# Properties predicted by machine learning for known or invented materials (not simulated directly)

| formula | symmetry | case | theory | remark | result |
|---|---|---|---|---|---|
| Ti2Ir5Ge | Pbam | - | ML-DFT (r2SCAN) | - | predicted band gap 0.00 eV |
| V2OF8 | Cc | - | ML-r2SCAN+U | - | predicted band gap 3.10 eV |
| Pm-3m VRh3(100) on P4/mbm KAlF4(102) | - | - | ML-r2SCAN+rVV10 with HSE06 band edges | this method failed a lab check | electron barrier 2.84 eV |
| Au6AlSi | P4/mmm | (112) surface | ML-DFT (r2SCAN) | - | adsorption energy of NH3 by r2SCAN -1.08 eV |